Calculated results with some random noise added

Compound  Symmetry  Case  Functional  +3/+2 thermodynamic level (from VBM) [eV]
HfZrO4  Pc  N_O substitution, an ordered alloy  approximate HSE06  1.56